* TmIn$_{3}$(100) (Pm$\bar{3}$m)/KMgF$_{3}$(110) (Pm$\bar{3}$m) stack: ML-r²SCAN+rVV10 (remark: this method failed a lab check) W$_{sep}$ 0.80 J m⁻²
* VIr$_{3}$/ZnO(10$\bar{1}$0): ML-r²SCAN with HSE06 band edges (remark: this method failed a lab check) electron injection barrier -0.06 eV
* ZnSc$_{2}$S$_{4}$ thiospinel, Zn-site Sm (Sm$_{\mathrm{Zn}}$): ML-DFT-HSE06 (remark: further charges may be stable; 4f levels left out) (+/0) defect level above the top of the valence band 1.62 eV
* Ca$_{3}$Ag$_{4}$Au$_{3}$ in No. 62: ML-DFT-r2SCAN bulk modulus B 66 GPa
* Fe$_{3}$Co$_{3}$Sn$_{3}$S$_{2}$ in No. 156: ML-DFT-r2SCAN predicted VBM–CBM gap 0.00 eV
* LiNiU$_{2}$S$_{5}$(110) surface in No. 36: ML-DFT-r2SCAN H adsorption energy (r2SCAN) -0.21 eV
* MnCu$_{2}$(BO$_{3}$)$_{2}$ in No. 11: ML-r²SCAN+U+rVV10 bulk modulus B 107 GPa
* Na$_{2}$Zn(H$_{2}$P$_{2}$O$_{7}$)$_{2}$·2H$_{2}$O in No. 2, native O interstitial (O$_{\mathrm{i}}$): ML-DFT-HSE06 (remark: further charges may be stable) (+/0) defect level above the top of the valence band 1.85 eV
* CuScAs2Se6 in C2, (40-1) surface: ML-r²SCAN+rVV10 VBM depth below vacuum 5.44 eV
* amorphous GeSiSe (atomic ratio Ge:Si:Se = 13:14:73): ML-r²SCAN+D3 (remark: a learned potential made the glass) energy of formation -0.22 eV atom⁻¹
* GaICl$_{6}$ in No. 4: ML-r²SCAN+rVV10 E$_{f}$ -0.85 eV atom⁻¹
* amorphous Si$_{21.4}$Ti$_{13.7}$Mg$_{1.8}$O$_{45.4}$N$_{17.7}$: ML-DFT-HSE06 (remark: a learned potential made the glass) predicted E$_{g}$ including tail states 3.07 eV